Machine-learning estimates for materials that may not exist:

Calculations on Ta3Ru/ZrO2 with ML-r²SCAN (remark: a learned potential made the glass; this method failed a lab check) yield an effective work function of 3.96 eV.
Calculations on Sr2IrY2 (C2/m, No. 12) with ML-r²SCAN yield a plasma frequency of 2.07 eV.
With ML-GGA-PBEsol, we obtain for the (11-23) face of Nb7Ge3 (P63/mmc, No. 194) a work function of 4.07 eV.
Calculations on Al2PtZn16 (R3m, No. 160) with ML-r²SCAN yield a plasma frequency of 4.85 eV.
Calculations on Li3Mn2 (R-3m, No. 166) with ML-r²SCAN yield a phonon-limited resistivity at 300 K of 37.0 μΩ cm.
With ML-r²SCAN, we obtain for a film of Ti3Pt on AlP(110) an interface energy of 0.37 J/m².
Calculations on tetragonal ThOTe(001)/tetragonal Ga2Te5(101), coincidence cell 2 with ML-r²SCAN+rVV10 with HSE06 band edges yield a valence offset (film less substrate) of -0.13 eV.
Calculations on monolayer MoSi2N4 on Td-MoTe2 with ML-r²SCAN+rVV10 yield a unrelaxed work of separation of 0.27 J/m².
With ML-HSE06, we obtain for amorphous Ge33Si6Se61 (at.%) (remark: a learned potential made the glass) an estimated gap without tail states of 2.17 eV.
Calculations on a film of NiGa on SiGe(110) with ML-r²SCAN yield an interface energy of 0.73 J/m².
With ML-r²SCAN+rVV10, we obtain for Ir(111)/1L PbI2 a unrelaxed work of separation of 0.45 J/m².
Calculations on amorphous Ge10P22Se63S5 (at.%) with ML-r²SCAN (remark: a learned potential made the glass) yield a static dielectric constant of 8.9.
Calculations on tetragonal Ga2Te5(100)/cubic K3AuO(110) with ML-r²SCAN+rVV10 with HSE06 band edges yield a valence offset (film less substrate) of -0.67 eV.
With ML-r²SCAN with HSE06's shift, we obtain for amorphous Sb27Te55Se18 (remark: a learned potential made the glass; this method failed a lab check) an estimated Tauc gap of 0.65 eV.
Calculations on NaZnAsSe4 (P63, No. 173) with ML-r²SCANh yield a static permittivity of 8.8.
Calculations on NaCdAsO4 (Pnma, No. 62) with ML-r²SCAN (remark: without LO-TO splitting) yield a top optical phonon of 869 cm-1.
Calculations on ordered ZrSn1.5Ge0.5Os2Rh2 (Pm, No. 6) with ML-r²SCAN yield a plasma frequency of 2.88 eV.
Calculations on Zr5Np3Hg6S8O14 (C2/c, No. 15) with ML-r²SCAN+rVV10 yield a mean electron mass of 9.4 m_e.
Calculations on AlRu3/HfO2 with ML-r²SCAN (remark: a learned potential made the glass) yield a unrelaxed work of separation of 2.34 J/m².
Calculations on a film of NbNi3 on GaN(0001) with ML-r²SCAN with HSE06 band edges (remark: this method failed a lab check) yield an electron barrier of 1.04 eV.
With ML-r²SCAN, we obtain for Ge2MoO7 (Cm, No. 8) a static permittivity of 10.9.
With ML-r²SCAN+U, we obtain for Mn2Ti3SnO12 (P21, No. 4) (at 300 kelvin) an isotopically pure lattice thermal conductivity of 7.4 W/(m K).
Calculations on Ca4Cd3Ge2Br18 (P4/nbm, No. 125) with ML-r²SCAN+rVV10 yield a hole mass of 2.45 m_e.
Calculations on the (110) surface of Ra4Sb3O10 (I4/mmm) with ML-r²SCAN yield a work function of 3.38 eV.